Surrogate-model predictions

{"formula": "Cmce CoGe2(111) deposited on P6_3/mmc Ru(0001)", "xc": "ML-r2SCAN+rVV10", "work of separation per unit area [J/m²]": 3.5}
{"formula": "Fm-3m TaN(100) on Fm-3m Rh(111)", "xc": "ML-r2SCAN+rVV10", "work of separation per unit area [J/m²]": 4.4}
{"formula": "TaN-terminated TaN(10−11) (tungsten carbide type)–Pd(111) interface", "xc": "ML-r2SCAN+rVV10", "remark": "this method has passed no lab check, and failed one on pairs that react", "interface separation energy [J/m²]": 3.6}
{"formula": "CuAl2-structured Mo2B(101)–Al(001) interface", "xc": "ML-r2SCAN+rVV10", "remark": "this method has passed no lab check, and failed one on pairs that react", "interface separation energy [J/m²]": 4.1}
{"formula": "R-3m LiPb(11-20) deposited on Pm-3m YZn(110)", "xc": "ML-r2SCAN+rVV10", "work of separation per unit area [J/m²]": 1.8}
{"formula": "P6/mmm BaAg5(11-21) deposited on Cm ScAl3N4(010) [wurtzite (11-20)]", "xc": "ML-r2SCAN+rVV10", "remark": "this method failed a lab check: work of separation", "work of separation per unit area [J/m²]": 1.2}
{"formula": "ilmenite-structured ZnTiO3(0001)–Ni(001) interface", "xc": "ML-r2SCAN+rVV10", "remark": "this method failed a lab check: a work of adhesion's change between two substrates", "interface separation energy [J/m²]": 1.4}
{"formula": "I-4 ZnAl2Se4(100) deposited on Pbca PdS2(001)", "xc": "ML-r2SCAN+rVV10", "work of separation per unit area [J/m²]": 0.2}
{"formula": "Pbam Y4C5(010) on Immm Nb3B4(101)", "xc": "ML-r2SCAN+rVV10", "work of separation per unit area [J/m²]": 3.7}
{"formula": "Fm-3m Co(111) deposited on R-3m Bi4Te3(01-15)", "xc": "ML-r2SCAN+rVV10", "remark": "this method failed a lab check: work of separation", "work of separation per unit area [J/m²]": 1.8}
{"formula": "Cmcm YGe(010) on P42/mnm TaO2(110)", "xc": "ML-r2SCAN+rVV10", "work of separation per unit area [J/m²]": 1.8}
{"formula": "Ti-terminated aluminium diboride-structured TiB2(0001)–TiAl(101) interface", "xc": "ML-r2SCAN+rVV10", "remark": "this method has passed no lab check, and failed one on pairs that react", "interface separation energy [J/m²]": 4.2}